# Values estimated by a neural network for real and hypothetical materials (not simulated directly)

Ca8Al5Ge9Sb6Rh12 (R3) by ML-r²SCAN => ħω_p 2.5 eV
Tl₂BeF₄(100) covered by Ca₂Ge(011) by ML-r²SCAN+rVV10 (remark: this method failed a lab check) => ideal work of separation 1.4 J/m^2
Nb₅BaO₁₃ (Pbcm) by ML-r²SCAN => bulk modulus 152 GPa
Ga₂Cr₃Ge (Cmmm) by ML-r²SCAN (remark: without LO-TO splitting) => highest Γ-point phonon frequency 275 cm⁻¹
melt-quenched amorphous Pb₀.₆₂As₀.₂₇Ge₀.₀₆S₀.₀₅ by ML-r²SCAN with HSE06's shift (remark: a learned potential made the glass; this method failed a lab check) => predicted Tauc gap energy ET 0.8 eV
In₄PdCa(010) (Cmcm) by ML-r²SCAN => surface energy γ 0.8 J/m^2
Sn(100)/ZnAl₂O₄(001) interface by ML-r²SCAN+rVV10 with HSE06 band edges => φBn 2.5 eV
melt-quenched amorphous In₀.₈₅Si₀.₁₅O₁.₅₇ by ML-r²SCAN (remark: a learned potential made the glass) => ε(0) 14